Crystal & Space group & System & Functional & Remark & Result \\
\hline
Ba2Sr2FeCu2SnO4 & C2/c & - & ML-r2SCAN meta-GGA & - & E_f -1.78 eV per atom \\
monoclinic Au2Sr4Ba & P2_1/m & - & ML-r2SCAN meta-GGA & - & electrical resistivity at 300 K 74 μΩ cm \\
NiSO3 (2L) & - & - & ML-r2SCAN+rVV10 & this method failed a lab check & separation energy per unit area 0.326 J m⁻² \\
hexagonal Si3N4(11-20)/trigonal SiO2(10-10) stack & - & - & ML-r2SCAN+rVV10 & this method failed a lab check & work of separation per unit area 3.75 J m⁻² \\
tetragonal Ru2Ba4Se & I4/mmm & - & ML-r2SCAN meta-GGA & - & elastic shear modulus 14.5 GPa \\
monoclinic Ta2VO15As3 & P2/c & Va_O^{0} center, O-rich growth conditions & ML-r2SCAN meta-GGA & - & defect formation energy 1.74 eV \\
Cu(111)/ZrO2(001) (baddeleyite type) & - & - & ML-r2SCAN+rVV10 & this method failed a lab check & interface separation energy 1.07 J m⁻² \\
trigonal AlNi4La2Ge & P-3m1 & - & ML-r2SCAN meta-GGA & - & bulk modulus B0 96 GPa \\
GaSbO3 & R-3 & - & ML-r2SCAN+rVV10 & - & predicted band-gap energy 3.36 eV \\
monoclinic C4H8Br2N4Zn & P2_1/c & - & ML-r2SCAN+rVV10 & - & predicted band-gap energy 4.94 eV \\
Mg2BeZn2Te5 & I-4m2 & - & ML-r2SCAN+rVV10 & - & mean κ_lat at 300 K with no phonon–isotope scattering (r2SCAN phonon BTE) 11.3 W m-1 K-1 \\
monoclinic HfGd2S5 & C2/m & - & ML-r2SCAN+rVV10 & - & predicted band-gap energy 1.60 eV \\
amorphous Ag90Sr10 oxide & - & - & ML-r2SCAN with HSE06's shift & a learned potential made the glass; this method failed a lab check & predicted Tauc band gap 1.77 eV \\
Si0.875Sn0.125–Ge0.96875Si0.03125 heterointerface, strained to Si0.59375Ge0.40625 (001) & - & - & ML-HSE06 with spin–orbit coupling & this method failed a lab check & valence band discontinuity ΔEv (positive if higher in Si0.875Sn0.125) -0.52 eV \\
trigonal ScCo2YO6(2-1-12) slab & P31m & from the bulk band edges & ML-HSE06 hybrid DFT & - & ionisation energy 6.61 eV \\
tetragonal Sn3Al9Ce5Ac2 & P4/nmm & - & ML-r2SCAN meta-GGA & - & predicted band-gap energy 0.00 eV \\